Output of a DFT surrogate

We ran ML-r2SCAN+rVV10 on P4/nmm ZrSiS(001) covered by C2/m Ni3Sn4(100) (remark: this method failed a lab check) and found that its separation work is 1.47 J m⁻².